Properties predicted by machine learning for known or invented materials (not simulated directly):

When a hydrogen interstitial defect in ordered In1.5Ga0.5O3 [#148] is calculated with an ML model of the study of a defect (r2SCAN, against HSE06's band edges) (remark: further charges may be stable), the defect's formation energy in mid-gap, under the growth that favours it is -0.3 eV.
We ran ML-r2SCAN+rVV10 with HSE06 band edges on Ni on Mn's site in RaMn2P2 [I4/mmm] (in the growth that favours it most) (remark: further charges may be stable) and found that its formation energy with Fermi level in mid gap is 0.9 eV.